Estimated by a model fitted to DFT

[ML-estimated r2SCAN+rVV10] Pm-3m SrTl(110) on Pm-3m ScRh3(100): ideal work of separation = 2.9 J/m²
[ML-estimated r2SCAN+rVV10] Fm-3m Al(100) on P21/m HfSe3(101) (remark: this method failed a lab check: work of separation): ideal work of separation = 1.03 J/m²
[ML-estimated r2SCAN+rVV10] Fm-3m HoTe(100) on P213 RuSi(100) (remark: this method failed a lab check: work of separation): ideal work of separation = 2.1 J/m²
[ML-estimated r2SCAN+rVV10] Nb(110) [Im-3m]/Tl(10-11) [P6₃/mmc] interface: ideal work of separation = 2.04 J/m²
[ML-estimated r2SCAN+rVV10] La(111) in contact with Mo-ended CuAl2-structured Mo₂B(001) (remark: this method has passed no lab check, and failed one on pairs that react): ideal work of separation = 3.07 J/m²
[ML-estimated r2SCAN+rVV10] Pm-3m LuPd(110) on Pna21 MgSiN2(010) (remark: this method failed a lab check: work of separation): ideal work of separation = 2.06 J/m²
[ML-estimated r2SCAN+rVV10] P63/mmc NiSb(10-11) on P43212 Cu2S(101) (remark: this method failed a lab check: work of separation): ideal work of separation = 1.67 J/m²
[ML-estimated r2SCAN+rVV10] Fm-3m Ag(110) on Cmcm Nb2B3(010): ideal work of separation = 2.57 J/m²
[ML-estimated r2SCAN+rVV10] ZrB₂(0001) [P6/mmm]/Sr₂ZnN₂(110) [I4/mmm] interface (remark: this method failed a lab check: work of separation): ideal work of separation = 3.31 J/m²
[ML-estimated r2SCAN+rVV10] TiAl(101) in contact with B-ended CuAl2-structured W₂B(001) (remark: this method has passed no lab check, and failed one on pairs that react): ideal work of separation = 4.37 J/m²
[ML-estimated r2SCAN+rVV10] In₄Se₃(010) [Pnnm]/LaCuOSe(102) [P4/nmm] interface: ideal work of separation = 0.51 J/m²
[ML-estimated r2SCAN+rVV10] LaMg₃(100) [Fm-3m]/Gd₃NbO₇(010) [Cmcm] interface (remark: this method failed a lab check: work of separation): ideal work of separation = 1.46 J/m²
[ML-estimated r2SCAN+rVV10] InSb(110) [F-43m]/BaCu₂Se₂(001) [Pnma] interface: ideal work of separation = 0.88 J/m²
[ML-estimated r2SCAN+rVV10] Cmcm YGe(001) on Pna21 CdP2(100) (remark: this method failed a lab check: work of separation): ideal work of separation = 1.28 J/m²
[ML-estimated r2SCAN+rVV10] Ti₅Si₄(101) [P4₁2₁2]/Li₃Sb(110) [Fm-3m] interface (remark: this method failed a lab check: work of separation): ideal work of separation = 1.56 J/m²
[ML-estimated r2SCAN+rVV10] Ni₂B(101) [I4/mcm]/Ni₃B(001) [Pnma] interface: ideal work of separation = 5.05 J/m²
[ML-estimated r2SCAN+rVV10] YCo₅(10-10) [P6/mmm]/Ag(111) [Fm-3m] interface: ideal work of separation = 2.56 J/m²
[ML-estimated r2SCAN+rVV10] P-3m1 MgBe2N2(10-11) on P21/m ZrSe3(001): ideal work of separation = 0.57 J/m²
[ML-estimated r2SCAN+rVV10] RbI(100) [Fm-3m]/BN(0001) [P6₃/mmc] interface: ideal work of separation = 0.23 J/m²
[ML-estimated r2SCAN+rVV10] LaPb₃(110) [Pm-3m]/SrBi₂O₄(100) [C2/m] interface (remark: this method failed a lab check: work of separation): ideal work of separation = 0.74 J/m²
[ML-estimated r2SCAN+rVV10] F-43m CdS(110) on R-3c GaF3(01-12): ideal work of separation = 0.4 J/m²
[ML-estimated r2SCAN+rVV10] Pt(111) in contact with delafossite-structured PtCoO₂(11−20) (remark: this method has passed no lab check, and failed one on pairs that react): ideal work of separation = 2.46 J/m²
[ML-estimated r2SCAN+rVV10] NbRu(110) [P4/mmm]/CaSe(100) [Fm-3m] interface (remark: this method failed a lab check: work of separation): ideal work of separation = 1.55 J/m²
[ML-estimated r2SCAN+rVV10] P4/mmm BaNb4O6(001) on P4/nmm BaHBr(001) (remark: this method failed a lab check: work of separation): ideal work of separation = 0.41 J/m²
[ML-estimated r2SCAN+rVV10] FeAl₃Si₂(001) [Pbcn]/YInO₃(10-10) [P6₃cm] interface (remark: this method failed a lab check: work of separation): ideal work of separation = 3 J/m²
[ML-estimated r2SCAN+rVV10] Hf₃AlN(001) [Cmcm]/ScRh₃(110) [Pm-3m] interface: ideal work of separation = 4.79 J/m²
[ML-estimated r2SCAN+rVV10] ThN(111) [Fm-3m]/NiSi(111) [Pnma] interface: ideal work of separation = 3.94 J/m²
[ML-estimated r2SCAN+rVV10] Bi₄Se₃(0001) [R-3m]/Sc₂O₂S(0001) [P6₃/mmc] interface (remark: this method failed a lab check: work of separation): ideal work of separation = 0.29 J/m²
[ML-estimated r2SCAN+rVV10] La(111) in contact with wolframite-structured InTaO₄(010) (remark: this method failed a lab check: a work of adhesion's change between two substrates): ideal work of separation = 2.77 J/m²
[ML-estimated r2SCAN+rVV10] Al(110) [Fm-3m]/BaSrTi₂O₆(100) [I4mm] [perovskite (110)] interface (remark: this method failed a lab check: work of separation): ideal work of separation = 1.7 J/m²
[ML-estimated r2SCAN+rVV10] Fe₂B(001) [I4/mcm]/TaP(001) [I4₁md] interface: ideal work of separation = 4.75 J/m²
[ML-estimated r2SCAN+rVV10] Pt₂Si₃(10-10) [P6₃/mmc]/LuS(100) [Fm-3m] interface: ideal work of separation = 1.85 J/m²